Approximate values: calculated results with some random noise added.

The approximate HSE06 value of the partition energy (inside Si0.5Ge0.5 less inside Si) for Ga substituting for Ge or Si at the Si0.5Ge0.5/Si(110) heterointerface (1.19×10¹⁴ per cm²) (remark: the alloy is an ordered stand-in) is about -0.37 eV.
For a system consisting of the SiGe (43.75% Ge)/Si interface, pseudomorphic on Si(001), the approximate HSE06 + SOC hole barrier from the first layer into the second is 0.46 eV.
Approximate r²SCAN+rVV10 with HSE06 band edges puts the hole barrier for the Ti(0001)/GaSe monolayer contact (remark: the sheet didn't stay whole; this method failed a lab check: a barrier's change between two contacts, against spectra) at about 1.63 eV.
In this work, the conduction band offset (In0.5Al0.5P less In0.5Ga0.5P) for the interface of In0.5Al0.5P grown on (001) In0.5Ga0.5P at the approximate r2SCAN level is 0.47 eV.
The segregation energy (from the interior of Si0.5Ge0.5) for As substituting for Ge or Si at the Si0.5Ge0.5/Si(001) heterointerface (0.84×10¹⁴ per cm²) (remark: the alloy is an ordered stand-in), according to approximate r2SCAN, is -0.1 eV.
With exchange and correlation described by approximate HSE06, the metastable transition level above valence band (-3/-4) for a Ti–vacancy defect pair (Ti_Si–V_Si) in beta-N4Si3 (No. 176) (remark: Ti_Si–v_Si(-4) may not be converged; Ti_Si–v_Si can rearrange into a lower defect) is about 2.67 eV.
Our approximate r²SCAN+rVV10 with HSE06 band edges estimate of the hole barrier for ZnSiAs2(110) covered by TiB2(0001) (remark: this method failed a lab check: a barrier's change between two metals on one substrate) is about 0.71 eV.
Using approximate PBE0, we find that the transition level above valence band (0/-1) for a Ti–Zr defect pair (Ti_Al–Zr_Al) in wurtzite AlN is about 4.87 eV.
For Fe diffusing interstitially in ordered zinc-blende As2GaIn (q=+1, unpaired electrons: 3) (remark: The search reached its limit of time before it had tried every likely hop, so a lower path is likelier than usual), we find the approximate r2SCAN upper bound on the migration barrier (in all three dimensions) to be 0.48 eV.
